A fitted model's guesses for possibly hypothetical materials (not calculations):

Within ML-HSE06 + SOC, the Si₀.₅₉₃₇₅Ge₀.₄₀₆₂₅–Si₀.₀₆₂₅Ge₀.₉₃₇₅ heterointerface (substrate: Si(110)) (remark: this method failed a lab check) is found to have a VBM of Si₀.₅₉₃₇₅Ge₀.₄₀₆₂₅ relative to Si₀.₀₆₂₅Ge₀.₉₃₇₅ of -0.57 eV. Within ML-r²SCAN, a Co₂Si contact to Si(100) is found to have an interface energy of 0.85 J m-2. a-(SiO₂)₀.₇₂₆(K₂O)₀.₁₇₂(Na₂O)₀.₁₀₂ was studied in ML-r²SCAN+rVV10 (remark: a learned potential made the glass), where its formation energy per atom (E_form) equals -2.76 eV/atom. Na₂PdBr₂F₂ (Cmmm, orthorhombic) was studied in ML-r²SCAN+rVV10, where its electron band mass equals 1.11 m_e. a (101)-oriented InAs₂Se₂S₂ surface (P-1, triclinic) was studied in an ML model of the study of adsorption in HSE06+D4 (starting from r²SCAN+rVV10's structures), where its HSE06-D4 adsorption energy of CO equals -0.24 eV. Within ML-r²SCAN+rVV10, Co(0001) deposited on IrO₂(110) (remark: this method failed a lab check) is found to have a W_sep of 2.90 J m-2. Within ML-r²SCAN+rVV10 with HSE06 band edges, monolayer BiOBr on PtTe2 (remark: this method failed a lab check) is found to have a φ_Bn of -0.28 eV. a-Zr₃₁Ge₇P₁₂S₅₀ was studied in ML-r²SCAN with HSE06's shift (remark: a learned potential made the glass; this method failed a lab check), where its estimated Tauc gap equals 2.08 eV. Cr as a dilute alloying solute in Sn (I4₁/amd, tetragonal) was studied in ML-r²SCAN, where its impurity solution energy relative to its pure element equals 0.97 eV. Within ML-r²SCAN+U, laihunite (Fe₃Si₂O₈) (at a temperature of 300 K) is found to have an isotope-pure lattice thermal conductivity (LTC) of 7.4 W/m-K. a-(Y₂O₃)₀.₅₇(Al₂O₃)₀.₂₉₉(SiO₂)₀.₁₃₁ was studied in an ML model of a learned potential, where its specific mass equals 4.35 g/cm3. Within ML-r²SCAN+rVV10, Mg(0001) deposited on YF₃(010) (remark: this method failed a lab check) is found to have a W_sep of 0.29 J m-2.